Learned estimates of DFT results for known or invented materials.

Calculations on P-3m1 Zr5Te6(11-20) on Pnma GdAlO3(110) with ML-r2SCAN+rVV10 with HSE06 band edges (remark: this method failed a lab check; 4f levels left out) yield an electron barrier of 2.36 eV.
With ML-r2SCAN+rVV10, we obtain for intermetallic In3Ga2Bi2 in #12 (remark: without LO-TO splitting) a highest zone-center phonon frequency of 182 cm-1.
With ML-r2SCAN with HSE06 band edges, we obtain for PdSi on 6H-SiC(000-1) (remark: this method failed a lab check) an electron barrier of 1.49 eV.
With ML-r²SCAN, we obtain for ν-SmBO3 a static dielectric constant of 11.8.
Calculations on single-layer ZrS2 supported on TiSe2 with ML-r2SCAN+rVV10 with HSE06 band edges (remark: this method failed a lab check) yield an electron barrier of 0.48 eV.
Calculations on AlAs0.375Sb0.625/GaAs0.25Sb0.75 on Zn0.5Cd0.5Se(001) with ML-HSE06 + SOC (remark: this method failed a lab check) yield a hole barrier from the first layer into the second of -0.56 eV.
With ML-r2SCAN+rVV10, we obtain for amorphous Hf0.73Al0.22Sc0.05O1.156N0.472 (remark: a learned potential made the glass) a density of 8.47 g/cm³.
Calculations on the (101) surface of C16H16O5S in #2 with ML-r²SCAN yield an ionization energy of 5.69 eV.
With ML-r2SCAN and r2SCAN+rVV10, we obtain for Ge3 In2 La4 P8 in #2 a static dielectric constant of 24.5.
Calculations on amorphous Si0.52Ti0.31Ta0.17O1.44N0.43 with ML-r²SCAN (remark: a learned potential made the glass) yield a predicted gap with tail states of 2.22 eV.
Calculations on amorphous Ba86H14 at 2.218 g/cm³ with ML-r2SCAN+rVV10 (remark: a learned potential made the glass) yield a formation energy of -0.14 eV/atom.
Calculations on P63/mmc Pt2B(0001) on Cmc21 WP2(111) with ML-r2SCAN+rVV10 (remark: this method failed a lab check) yield a work of separation of 3.18 J/m².
With an ML model of a learned potential, we obtain for amorphous 63Al2O3·13.9Y2O3·8.3Sc2O3·14.8SiO2 a density of 3.36 g/cm³.
With ML-r2SCAN with HSE06 band edges, we obtain for NiGa/4H-SiC(0001) (remark: this method failed a lab check) an electron barrier of 1.36 eV.
Calculations on the BaSn0.25Ti0.75O3/SrTiO3 heterojunction (substrate: AgTaO3(001)) with an ML model of a dielectric-dependent hybrid + SOC (remark: this method failed a lab check) yield an electron barrier from the first layer into the second of 0.17 eV.
Calculations on a Hf(10-11) contact on BaSiF6(10-10) with ML-r2SCAN+rVV10 with HSE06 band edges (remark: this method failed a lab check) yield an electron barrier of 2.84 eV.